Estimates, from a fitted model

Table. ML-estimated thermal conductivity [W/(m K)].
ErLuO14Si4TmY: 3.56
Ag5NaTe3: 0.223
Bi2O4Sr: 1.76
FFeO4Y2: 4.46
Yb0.672Zr0.448Si0.9Rh0.98: 7.9
Cd0.5Ba0.5Se: 0.95
BiHoOSe2: 1.37
ZnSnAs1.74P0.26: 2.50
MoGeSn: 6.0
AgNi4Tm: 30.0
NiO5Ti2: 3.89
KS6Si2Tb: 1.15
BaGa2GeSe5.25S0.75: 0.65
GdNaO8W2: 2.93
B4Ge2NbSr: 15.5
Al4Se7Sr: 0.86